Estimates from a network trained on simulations.

ML-r2SCAN+rVV10 gives a CaMg₂N₂(0001)/Cs₂O(101̄4) stack (remark: this method failed a lab check) an interfacial work of separation of 0.6 J/m².
ML-r2SCAN+rVV10 gives Fm-3m PbSe(110) on Immm CsS(011) (remark: this method failed a lab check) an interfacial work of separation of 0.4 J/m².
ML-r2SCAN+rVV10 predicts that Fm-3m HfN(100) on I4/mmm Nd2O2Te(103) (remark: this method failed a lab check) has an interfacial work of separation of 1.3 J/m².
ML-r2SCAN+rVV10 predicts that a trigonal Pr₂O₃(0001)/Bi₂O₂Te(112) stack (remark: this method failed a lab check) has an interfacial work of separation of 0.7 J/m².
ML-r2SCAN+rVV10 predicts that a Ti(101̄1)/FePt(001) stack, fit 2 (remark: this method failed a lab check) has an interfacial work of separation of 5.5 J/m².
ML-r2SCAN+rVV10 gives Cmcm YGe3(001) on I-42d CuGaS2(101) (remark: this method failed a lab check) an interfacial work of separation of 1.1 J/m².
ML-r2SCAN+rVV10 gives Pnma NiSi(001) on Pnnm FeAs2(101) (remark: this method failed a lab check) an interfacial work of separation of 2.6 J/m².
ML-r2SCAN+rVV10 predicts that a Nb₃Te(100)/MgO(100) stack (remark: this method failed a lab check) has an interfacial work of separation of 1.1 J/m².